A fitted model's guesses for known or invented materials.

Ir(111)/SnO(001) interface; ML-r²SCAN+rVV10 with HSE06 band edges (remark: this method failed a lab check); φBn -0.1 eV
NaTl₂SnBr₅ in C2/c, monoclinic; ML-DFT-HSE06; predicted energy band gap 2.8 eV
Pt15Zn in Pm-3m; ML-DFT-PBEsol; room-temperature resistivity 16 uOhm cm
amorphous P₀.₈La₀.₂O₂.₃/GaN heterojunction; ML-r²SCAN with hybrid band edges (remark: a learned potential made the glass; this method failed a lab check); conduction band offset (barrier for electrons) 4.6 eV
AlP₀.₉₃₇₅Sb₀.₀₆₂₅/Si₀.₃₄₃₇₅Ge₀.₆₅₆₂₅ heterojunction, coherently strained to (110)-oriented AlAs₀.₀₆₂₅P₀.₉₃₇₅; ML-HSE06 with spin–orbit coupling (remark: this method failed a lab check); valence band offset (AlP₀.₉₃₇₅Sb₀.₀₆₂₅ relative to Si₀.₃₄₃₇₅Ge₀.₆₅₆₂₅) -1.2 eV
schafarzikite-type NiSb₂O₄; ML-DFT-HSE06; high-frequency dielectric constant 4.4
Mg₄RhCu₆P₆(110) surface in Im3̄m, cubic; ML-DFT-r2SCAN; E_vac − EF 4.2 eV
Mg₂SnAu₂(010) surface in C2/m, monoclinic; ML-r²SCAN+rVV10; E_vac − EF 4.2 eV
TaB₂(101̄1)/CdO(100) interface; ML-r²SCAN+rVV10 with HSE06 band edges (remark: this method failed a lab check); φBn -1.0 eV
La₂Pt₆AlSi in Pmmn, orthorhombic; ML-DFT-r2SCAN; ωp 3.3 eV
Ho₂Al₃Zn₁₂Pt₈ in P2/m, monoclinic; ML-DFT-r2SCAN; ωp 4.4 eV
ZnGa₂SnP₄ in I4̄2m, tetragonal, interchange of one Ga atom and one Sn atom, charge: 0; ML-DFT-r2SCAN; swap energy ΔE_swap for two nearby atoms 0.3 eV
interface between RuAl(110) and ScN(001) (rock salt structure); ML-r²SCAN+rVV10 (remark: this method failed a lab check); ideal work of separation 1.9 J m⁻²
Ir₄Si₅(001) deposited on Ar(111); ML-r²SCAN+rVV10 (remark: this method failed a lab check); ideal work of separation 0.2 J m⁻²
Ti₃InN(111)/NaBr(100) interface; ML-r²SCAN+rVV10 with HSE06 band edges (remark: this method failed a lab check); φBn 0.8 eV
Cd(AsF₆)F in P1̄, triclinic; ML-r²SCAN+rVV10; mh 6 mₑ
Ca dissolved in Cu at 700 K; ML-DFT-r2SCAN; ΔG_seg at grain boundaries -1.3 eV
TiNi on ZnS(001); ML-DFT-r2SCAN; γ_int -0.2 J m⁻²
K₄I₃ClO₁₆ in Cm, monoclinic; ML-DFT-r2SCAN; mh 12 mₑ
La₃Sn₇ contact to InGaP₂(001); ML-DFT-r2SCAN; γ_int -0.1 J m⁻²
α-Cr, dilute Y impurity; ML-DFT-r2SCAN; enthalpy of dissolution of the solute from its elemental form 3.2 eV
Ti5Si3 on GaN(000-1); ML-r²SCAN with HSE06 band edges (remark: this method failed a lab check); φBn 0.8 eV
Sr₂NBr(101̄4)/ErAuSn(110) interface; ML-r²SCAN+rVV10 with HSE06 band edges (remark: 4f levels left out); valence band offset (Sr₂NBr relative to ErAuSn) -2.0 eV
Cd(IO₃)₂ in P2₁2₁2₁, orthorhombic, Ca on the Cd site (Ca_{Cd}), at the chemical potential limit most favorable to the defect; ML-r²SCAN with HSE06 band edges (remark: further charges may be stable); formation energy ΔEf with the Fermi level at the center of the bandgap 0.2 eV